Properties predicted by machine learning for real and hypothetical materials.

With ML-DFT-r2SCAN, we obtain for Al₂CaF₈ in I2₁2₁2₁ an energy of formation of -3.9 eV per atom.

With ML-r2SCAN+rVV10, we obtain for cubic Ar (110) deposited on cubic ZnSe (110) (remark: this method failed a lab check) a work of separation of 0.1 J/m².

Calculations on a (0001)-oriented surface of B₁₃C₃P₁₂ in P3̄m1 with ML-DFT-r2SCAN yield an ionization potential of 5.4 eV.

With ML-DFT-r2SCAN, we obtain for a (010)-oriented surface of ScLaSiO₅ in Pc a surface energy of 1.1 J/m².

Calculations on cubic PdSb₂ (100) deposited on tetragonal Ta₂Ni (110) with ML-r2SCAN+rVV10 (remark: this method failed a lab check) yield a work of separation of 3.4 J/m².

With ML-r2SCAN with HSE06 band edges, we obtain for Ta₂Si on H-terminated diamond (111) (remark: this method failed a lab check) an electron barrier of 4.8 eV.

With ML-DFT-r2SCAN, we obtain for Ru₂Cu₅AlZr₆ in P4̄m2 a plasma frequency of 2.6 eV.

With ML-DFT-r2SCAN, we obtain for Mg₂BaGeSb in P4/nmm an energy of formation of -0.7 eV per atom.

With ML-DFT-r2SCAN, we obtain for amorphous Co72Nb23Fe5 (remark: a learned potential made the glass) a formation energy of 0.1 eV/atom.

Calculations on Te on N's site in Ba3NF3 in P21/m with ML-r2SCAN with HSE06 band edges (remark: further charges may be stable) yield a transition level above valence band (+1/0) of 2.2 eV.

With ML-r2SCAN+U+rVV10, we obtain for a (112̄0)-oriented surface of copper germanate (CuGeO₃) in P6̄2m a surface energy of 0.3 J/m².

With ML-DFT-r2SCAN, we obtain for the (11-26) surface of Ti4Ru3Pt in R-3m a surface energy of 2.4 J/m².

With ML-DFT-HSE06, we obtain for Pt₂Bi₃AgS₆O₆ in F4̄3m an estimated band gap of 1.4 eV.

With ML-DFT-r2SCAN, we obtain for a (001)-oriented surface of Ni₄Co₃Hf₂ in C2/m a surface energy of 2.3 J/m².

Calculations on Ru₃ThY₂ in P4/mmm with ML-DFT-r2SCAN yield a shear modulus of 47 GPa.

With ML-r2SCAN+rVV10, we obtain for a (001)-oriented surface of Pt₃GdB in P4mm a surface energy of 1.9 J/m².